Estimates, from a fitted model

For each compound: ML-estimated static dielectric constant; ML-estimated energy gap [eV]; ML-estimated volume per atom [Å³]
Na2ZnSnO4 9.0, 3.53, 12.75
RbBaF3 8.3, 9.91, 22.0
Na2CsB3Si12O30 5.6, 7.41, 12.79
Rb2PdI4 5.2, 1.34, 45.3
ReC5ClO5 [Pnma] 4.18, 3.26, 17.71
Li2Ce(VO4)2 11.3, 2.35, 12.76
Rb0.75Cs0.25Br 5.2, 6.81, 41.3
BaTb2O4 19.6, 4.72, 15.90